bilayer Ba3Cu2O4Br2 by ML-r2SCAN+rVV10 (remark: this method failed a lab check) -> work of separation 0.317 J/m²
bilayer CoPtTe4 by ML-r2SCAN+rVV10 (remark: this method failed a lab check) -> work of separation 0.720 J/m²
bilayer PdTe by ML-r2SCAN+rVV10 (remark: this method failed a lab check) -> work of separation 0.761 J/m²
bilayer SbAsO3 by ML-r2SCAN+rVV10 (remark: this method failed a lab check) -> work of separation 0.358 J/m²
bilayer NbPtTe5 by ML-r2SCAN+rVV10 (remark: this method failed a lab check) -> work of separation 0.350 J/m²
bilayer CrSe2 by ML-r2SCAN+rVV10 (remark: this method failed a lab check) -> work of separation 0.441 J/m²
bilayer CoC2N2Se2 by ML-r2SCAN+rVV10 (remark: this method failed a lab check) -> work of separation 0.225 J/m²
bilayer Sb2Se2S by ML-r2SCAN+rVV10 (remark: this method failed a lab check) -> work of separation 0.297 J/m²
bilayer SrCu3Cl2(OH)6 by ML-r2SCAN+rVV10 (remark: this method failed a lab check) -> work of separation 0.732 J/m²
bilayer VS4I by ML-r2SCAN+rVV10 (remark: this method failed a lab check) -> work of separation 0.257 J/m²
bilayer Bi2Te3 by ML-r2SCAN+rVV10 (remark: this method failed a lab check) -> work of separation 0.301 J/m²
bilayer WCu2Se4 by ML-r2SCAN+rVV10 (remark: this method failed a lab check) -> work of separation 0.311 J/m²
bilayer ZrTe2 by ML-r2SCAN+rVV10 (remark: this method failed a lab check) -> work of separation 0.323 J/m²
bilayer In2BiTe2 by ML-r2SCAN+rVV10 (remark: this method failed a lab check) -> work of separation 0.282 J/m²
bilayer AlGeTe3 by ML-r2SCAN+rVV10 (remark: this method failed a lab check) -> work of separation 0.249 J/m²
bilayer InS by ML-r2SCAN+rVV10 (remark: this method failed a lab check) -> work of separation 0.244 J/m²